Task: estimate the ML-r2SCAN with HSE06 band edges result for HfNi2Ga on CdS(000-1) (remark: this method failed a lab check).
Answer: Schottky barrier Φ<sub>n</sub> 0.39 eV

Task: estimate the ML-r2SCAN with HSE06 band edges result for ScP on GaAs(110) (remark: this method failed a lab check).
Answer: Schottky barrier Φ<sub>n</sub> 0.71 eV

Q: What does ML-r2SCAN with HSE06 band edges give for Bi on CdS(0001) (remark: this method failed a lab check)?
A: The Schottky barrier Φ<sub>n</sub> is 0.28 eV.

Task: estimate the ML-r2SCAN with HSE06 band edges result for LuB<sub>2</sub> on InGaAs<sub>2</sub>(001) (remark: this method failed a lab check).
Answer: Schottky barrier Φ<sub>n</sub> -0.22 eV

Q: What does ML-r2SCAN with HSE06 band edges give for Ca on β-Ga<sub>2</sub>O<sub>3</sub>(001) (remark: this method failed a lab check)?
A: The Schottky barrier Φ<sub>n</sub> is -0.13 eV.

Q: What does ML-r2SCAN with HSE06 band edges give for NbAl3 on Ge(001) (remark: this method failed a lab check)?
A: The Schottky barrier Φ<sub>n</sub> is 0.48 eV.

Q: What does ML-r2SCAN with HSE06 band edges give for NbCo2 on AlN(000-1) (remark: this method failed a lab check)?
A: The Schottky barrier Φ<sub>n</sub> is 2.43 eV.

Task: estimate the ML-r2SCAN with HSE06 band edges result for ScGa on InGaAs<sub>2</sub>(001) (remark: this method failed a lab check).
Answer: Schottky barrier Φ<sub>n</sub> -0.27 eV